Estimated by a model fitted to DFT

CoSi₂(111) covered by NiTe₂(0001) by surrogate r2SCAN+rVV10 -> work of separation (WoS) 1.36 J/m^2
Ag₂SO₄(011) covered by Ge(110) by surrogate r2SCAN+rVV10 -> work of separation (WoS) 1.11 J/m^2
P21/m ZrTe3(10-1) on Pbam Ru5Si3(110) by surrogate r2SCAN+rVV10 -> work of separation (WoS) 2.6 J/m^2
Sn(101) covered by ZrNi₃(101̄0) by surrogate r2SCAN+rVV10 -> work of separation (WoS) 3.04 J/m^2